Formula & Theory & Remark & Result \\
\hline
amorphous Al$_{23}$Y$_{14.9}$La$_{4.7}$O$_{44.8}$N$_{12.6}$ & ML-HSE & a learned potential made the glass & predicted gap with tail states 4.0 eV \\
amorphous Se-Ge-As (27 at.% Ge and 21 at.% As, balance Se) & ML-r2SCAN+D3 & a learned potential made the glass & predicted gap without tail states 1.6 eV \\
amorphous La$_{21.1}$Si$_{18.7}$O$_{42.1}$N$_{18}$ & ML-r²SCAN & a learned potential made the glass & predicted gap with tail states 3.2 eV \\
amorphous (Si$_{0.67}$Ti$_{0.33}$)O$_{2}$ & ML-HSE & a learned potential made the glass & predicted gap with tail states 4.8 eV \\
amorphous As56S44 & ML-HSE & a learned potential made the glass & predicted gap without tail states 2.3 eV \\
amorphous Se-Ge-Si (14 at.% Ge and 13 at.% Si, balance Se) & ML-r2SCAN+D3 & a learned potential made the glass & predicted gap without tail states 1.9 eV \\
amorphous Ge-S-Ga-Te (31 at.% S, 20 at.% Ga and 18 at.% Te, balance Ge) & ML-r2SCAN+D3 & a learned potential made the glass & predicted gap without tail states 1.5 eV \\
amorphous Ti$_{13.4}$Sc$_{12.3}$Si$_{10.5}$O$_{58.7}$N$_{5.1}$ & ML-HSE & a learned potential made the glass & predicted gap with tail states 3.8 eV \\
amorphous As48Sc47Y5 oxide & ML-r²SCAN & a learned potential made the glass & predicted gap with tail states 3.7 eV \\
amorphous Se49Sr26Ti14Al11 oxide & ML-HSE & a learned potential made the glass & predicted gap with tail states 4.4 eV \\
amorphous Ga13Se87 & ML-HSE & a learned potential made the glass & predicted gap without tail states 1.9 eV \\
amorphous aluminum silicon scandium oxide (Al$_{0.36}$Si$_{0.35}$Sc$_{0.29}$O$_{1.675}$) & ML-r²SCAN & a learned potential made the glass & predicted gap with tail states 4.3 eV \\
amorphous Se-Ga-As-Si (25 at.% Ga, 18 at.% As and 11 at.% Si, balance Se) & ML-HSE & a learned potential made the glass & predicted gap without tail states 2.4 eV \\
amorphous Si$_{30.7}$Y$_{5.8}$Al$_{1.9}$O$_{38.8}$N$_{22.8}$ & ML-r²SCAN & a learned potential made the glass & predicted gap with tail states 3.6 eV \\
amorphous As57Ta28Sr15 oxynitride with 5% N & ML-r²SCAN & a learned potential made the glass & predicted gap with tail states 3.2 eV \\
amorphous Te-Ge-Si (25 at.% Ge and 9 at.% Si, balance Te) & ML-HSE & a learned potential made the glass & predicted gap without tail states 1.3 eV \\
amorphous Se-Sb-Ga (22 at.% Sb and 17 at.% Ga, balance Se) & ML-HSE & a learned potential made the glass & predicted gap without tail states 2.0 eV \\
amorphous Se-As-Ge (14 at.% As and 11 at.% Ge, balance Se) & ML-r2SCAN+D3 & a learned potential made the glass & predicted gap without tail states 1.7 eV \\
amorphous Te-Ge-Si-Se (16 at.% Ge, 9 at.% Si and 7 at.% Se, balance Te) & ML-HSE & a learned potential made the glass & predicted gap without tail states 1.4 eV \\
amorphous Se-As-Si (33 at.% As and 9 at.% Si, balance Se) & ML-r2SCAN+D3 & a learned potential made the glass & predicted gap without tail states 1.9 eV \\
amorphous Si$_{19.6}$Al$_{15.8}$Sr$_{6.2}$O$_{36.8}$N$_{21.6}$ & ML-HSE & a learned potential made the glass & predicted gap with tail states 4.2 eV \\
amorphous Se-Sb-S-Ge (29 at.% Sb, 23 at.% S and 14 at.% Ge, balance Se) & ML-HSE & a learned potential made the glass & predicted gap without tail states 2.1 eV \\
amorphous Ga-Te-Si (30 at.% Te and 22 at.% Si, balance Ga) & ML-HSE & a learned potential made the glass & predicted gap without tail states 1.7 eV \\
amorphous Se-Te-Ge-Ga (29 at.% Te, 15 at.% Ge and 13 at.% Ga, balance Se) & ML-HSE & a learned potential made the glass & predicted gap without tail states 1.7 eV \\